Surrogate-model predictions

Within ML-predicted HSE, the germanium–lithium complex (Ge_Si–Li_i) in low quartz (silica) is found to have a complex binding energy (neutral pair from neutral constituents, positive if bound) of 1.8 eV. The vacancy–cobalt complex (Va_O–Co_i) in monoclinic hafnia (space group #14) was studied in ML-predicted HSE, where its complex binding energy ((Va_O–Co_i)^{•••} formed from Va_O^{••} + Co_i^{•}, positive if bound) equals 0.18 eV.